# Surrogate-model predictions (not first-principles results)

| Crystal | Space group | System | Functional | Remark | Result |
|---|---|---|---|---|---|
| amorphous In54Sn29Al17 oxide | - | - | ML-r2SCAN | a learned potential made the glass | static relative permittivity εr 14.7 |
| AlAsSb (Sb fraction 0.5625)/InAlAs (In fraction 0.5) heterojunction on a (001) InP substrate | - | - | ML-HSE06 + spin-orbit coupling | this method failed a lab check | valence-band offset (AlAs0.4375Sb0.5625 minus In0.5Al0.5As) 0.34 eV |
| AgBiSe2 | R-3m | Sn on Bi's site | ML-r²SCAN with HSE06 band edges | further charges may be stable | (-/0) charge transition level above the VBM 0.20 eV |
| Al6TcRh | I4/mmm | (211) facet | ML-r2SCAN | - | surface formation energy 1.63 J m⁻² |